- Fm-3m TaN(100) on I4/mmm SrO2(001): ML-r²SCAN+rVV10 (remark: this method failed a lab check) ideal work of separation (W_sep) 4.8 J/m^2
- F-43m InP (100)/P2_1/c ZrO2 (11-1): ML-r²SCAN+rVV10 (remark: this method failed a lab check) ideal work of separation (W_sep) 0.8 J/m^2
- I-42m V3S(110) on P2/c MgWO4(110): ML-r²SCAN+rVV10 (remark: this method failed a lab check) ideal work of separation (W_sep) 1.8 J/m^2
- F-43m ZnTe (110)/R-3m Bi2Te2Se (0001): ML-r²SCAN+rVV10 (remark: this method failed a lab check) ideal work of separation (W_sep) 0.2 J/m^2
- I4_1/amd Sn (100)/Fm-3m SrCl2 (111): ML-r²SCAN+rVV10 (remark: this method failed a lab check) ideal work of separation (W_sep) 0.3 J/m^2
- Fm-3m RbF (100)/P4/nmm HfSiS (001): ML-r²SCAN+rVV10 (remark: this method failed a lab check) ideal work of separation (W_sep) 0.2 J/m^2
- P42/mnm MgF2(100) on Fd-3m LaRu2(111): ML-r²SCAN+rVV10 (remark: this method failed a lab check) ideal work of separation (W_sep) 0.8 J/m^2
- R-3c Ga2O3 (01-12)/Pn-3m SiC2N4 (111): ML-r²SCAN+rVV10 (remark: this method failed a lab check) ideal work of separation (W_sep) 1.2 J/m^2
- Fm-3m VH2 (111)/P-3m1 PtSe2 (0001), lattice match 2: ML-r²SCAN+rVV10 (remark: this method failed a lab check) ideal work of separation (W_sep) 0.7 J/m^2
- P6_3/mmc V2AlC (0001)/I-42d CuBS2 (101): ML-r²SCAN+rVV10 (remark: this method failed a lab check) ideal work of separation (W_sep) 3.0 J/m^2
- Pnma LaYO3 (100)/P31c Si3N4 (10-10): ML-r²SCAN+rVV10 (remark: this method failed a lab check) ideal work of separation (W_sep) 3.1 J/m^2
- I4/mcm Fe2B(001) on P42/mnm TiO2(101): ML-r²SCAN+rVV10 (remark: this method failed a lab check) ideal work of separation (W_sep) 2.4 J/m^2
- Pm-3m ScAl3 (111)/Pnma NdBO3 (101): ML-r²SCAN+rVV10 (remark: this method failed a lab check) ideal work of separation (W_sep) 0.9 J/m^2
- P4/nmm Bi2OS2 (001)/P4_2/mnm NiF2 (100): ML-r²SCAN+rVV10 (remark: this method failed a lab check) ideal work of separation (W_sep) 0.4 J/m^2
- Fm-3m CoSi2 (111)/P4/mcc NbTe4 (100), lattice match 3: ML-r²SCAN+rVV10 (remark: this method failed a lab check) ideal work of separation (W_sep) 0.8 J/m^2
- P2_1/c La2SiO5 (10-1)/Pnma TiSi (110): ML-r²SCAN+rVV10 (remark: this method failed a lab check) ideal work of separation (W_sep) 1.3 J/m^2
- Cmc21 Zn2PN3(100) on Fd-3m Si(100), fit 3: ML-r²SCAN+rVV10 (remark: this method failed a lab check) ideal work of separation (W_sep) 1.8 J/m^2
- Cmc2_1 Rb2S3 (110)/Fm-3m CoO (100): ML-r²SCAN+rVV10 (remark: this method failed a lab check) ideal work of separation (W_sep) 0.4 J/m^2
- P4/nmm NdOCl (001)/Fm-3m ZrC (100): ML-r²SCAN+rVV10 (remark: this method failed a lab check) ideal work of separation (W_sep) 0.5 J/m^2
- C2/m TiO (20-1)/Fm-3m RaF2 (110): ML-r²SCAN+rVV10 (remark: this method failed a lab check) ideal work of separation (W_sep) 0.9 J/m^2
- Fm-3m Cu (110)/Fm-3m SrS (100): ML-r²SCAN+rVV10 (remark: this method failed a lab check) ideal work of separation (W_sep) 1.0 J/m^2
- Fm-3m MgO (100)/Cmmm Nb5B6 (010): ML-r²SCAN+rVV10 (remark: this method failed a lab check) ideal work of separation (W_sep) 1.7 J/m^2
- Fm-3m Al (110)/R-3m Bi2Te2S (0001): ML-r²SCAN+rVV10 (remark: this method failed a lab check) ideal work of separation (W_sep) 0.4 J/m^2
- Pnma YF3 (010)/Pa-3 MgSe2 (100): ML-r²SCAN+rVV10 (remark: this method failed a lab check) ideal work of separation (W_sep) 0.5 J/m^2